Estimated by a model fitted to DFT

At the surrogate HSE06 level, the nearest-neighbour pair of F on the O sublattice and the C-on-Zr substitution in HfZrO4 (space group Pc) (an ordered alloy) (remark: shallow levels aren't counted) shows a E(+1/-1) − E_VBM of 4.21 eV.

At the estimated HSE06 level, Li on the Hf sublattice as a nearest neighbour of interstitial H in HfO2 (space group Pca21) (remark: shallow levels aren't counted) shows a ε(-2/-4) referenced to the valence band edge of 4.81 eV.

At the estimated HSE06 level, Br substituting for O as a nearest neighbour of an interstitial N atom in ZrSiO4 (space group I41/amd) shows a binding energy (positive if they attract) (between neutral defects) of 3.4 eV.

According to ML-predicted HSE06, the As_C-Sb_C pair in 4H-SiC has a binding energy, neutral complex from neutral partners of -0.49 eV.